Neural-network predictions for known or invented materials (not calculations):

ML-DFT (r2SCAN) run on Ba2Pd6RhSb (space group R-3m, #166) finished: plasma frequency ωp = 1.83 eV